Learned estimates of DFT results for known or invented materials

ML-r²SCAN run on FeCoCr₄Se₈ [F-43m, no. 216], at 300 K finished: four-phonon share of heat-carrying phonon scattering in per cent = 5.0
ML-r²SCAN run on Ac₃Pd₁₂ThS₁₆ [R3m, no. 160], at 300 K finished: four-phonon share of heat-carrying phonon scattering in per cent = 9
ML-r²SCAN run on Sr₂SnSe₃F₂ [Pnma, no. 62], at 300 K finished: four-phonon share of heat-carrying phonon scattering in per cent = 9
ML-r2SCAN+rVV10 run on Ba₃Se₂Te [P-3m1, no. 164], at 300 K finished: four-phonon share of heat-carrying phonon scattering in per cent = 15
ML-r²SCAN run on LiBeAs [F-43m, no. 216], at 300 K finished: four-phonon share of heat-carrying phonon scattering in per cent = 10
ML-r2SCAN+U run on Ca₂NiTeO₆ [P2₁/c, no. 14], at 300 K finished: four-phonon share of heat-carrying phonon scattering in per cent = 8
ML-r²SCAN run on DySbSe [Pnma, no. 62], at 300 K finished: four-phonon share of heat-carrying phonon scattering in per cent = 10
ML-r²SCAN run on Mg₂InPN₄ [Pmn2₁, no. 31], at 300 K finished: four-phonon share of heat-carrying phonon scattering in per cent = 2.7
ML-r²SCAN run on CaZn₇O₈ [P3m1, no. 156], at 300 K finished: four-phonon share of heat-carrying phonon scattering in per cent = 10
ML-r²SCAN run on CaGa₂O₆ [P-31m, no. 162], at 300 K finished: four-phonon share of heat-carrying phonon scattering in per cent = 4.7
ML-r²SCAN run on H2PdC2 [P-3m1], at 300 K finished: four-phonon share of heat-carrying phonon scattering in per cent = 24
ML-r²SCAN run on PbAsF5 [Pbcm], at 300 K finished: four-phonon share of heat-carrying phonon scattering in per cent = 20
ML-r²SCAN run on ZnSiF₆ [R-3, no. 148], at 300 K finished: four-phonon share of heat-carrying phonon scattering in per cent = 14
ML-r²SCAN run on Ba₄GeP₄ [P-43n, no. 218], at 300 K finished: four-phonon share of heat-carrying phonon scattering in per cent = 4.5
ML-r²SCAN run on Ba₄Nb₂CrWN₁₀ [C2/c, no. 15], at 300 K finished: four-phonon share of heat-carrying phonon scattering in per cent = 8
ML-r²SCAN run on Ba₃As₃N₇ [P2/c, no. 13], at 300 K finished: four-phonon share of heat-carrying phonon scattering in per cent = 8
ML-r2SCAN+U run on SrCaGa4O8 [P21], at 300 K finished: four-phonon share of heat-carrying phonon scattering in per cent = 21
ML-r²SCAN run on LiAg₂SbS₄ [I-42m, no. 121], at 300 K finished: four-phonon share of heat-carrying phonon scattering in per cent = 35
ML-r2SCAN+U run on Ni₂VO₃ [Immm, no. 71], at 300 K finished: four-phonon share of heat-carrying phonon scattering in per cent = 7
ML-r2SCAN+rVV10 run on Ga₂Te₂S [Cc, no. 9], at 300 K finished: four-phonon share of heat-carrying phonon scattering in per cent = 13
ML-r²SCAN run on Ca₂SiO₄ [Pnma, no. 62], at 300 K finished: four-phonon share of heat-carrying phonon scattering in per cent = 4.1
ML-r2SCAN+rVV10 run on SbOF [Pnma, no. 62], at 300 K finished: four-phonon share of heat-carrying phonon scattering in per cent = 18
ML-r2SCAN+rVV10 run on Cs2B2Se7 [C2/c], at 300 K finished: four-phonon share of heat-carrying phonon scattering in per cent = 12
ML-r²SCAN run on CaTeO₄ [I4₁/a, no. 88], at 300 K finished: four-phonon share of heat-carrying phonon scattering in per cent = 6
ML-r²SCAN run on Ga₂GeO₅ [R-3m, no. 166], at 300 K finished: four-phonon share of heat-carrying phonon scattering in per cent = 13
ML-r2SCAN+rVV10 run on As [P-1], at 300 K finished: four-phonon share of heat-carrying phonon scattering in per cent = 11
ML-r²SCAN run on RbBaYSe3 [C2/m], at 300 K finished: four-phonon share of heat-carrying phonon scattering in per cent = 9
ML-r²SCAN run on Ba₂AgBr₆ [P-1, no. 2], at 300 K finished: four-phonon share of heat-carrying phonon scattering in per cent = 15
ML-r2SCAN+U run on MnInO(AsO₄) [C2/c, no. 15], at 300 K finished: four-phonon share of heat-carrying phonon scattering in per cent = 10
ML-r²SCAN run on Au₂FeSiSe₄ [Cc, no. 9], at 300 K finished: four-phonon share of heat-carrying phonon scattering in per cent = 21
ML-r²SCAN run on ReTeSe [F-43m], at 300 K finished: four-phonon share of heat-carrying phonon scattering in per cent = 2.3
ML-r²SCAN run on InHfNbO₆ [P-31c, no. 163], at 300 K finished: four-phonon share of heat-carrying phonon scattering in per cent = 5.0